Ga2Pt3AgAs4 (P-4m2, No. 115) by ML-r²SCAN+rVV10 => absorptive part of the interband relative permittivity at 1.25 eV 27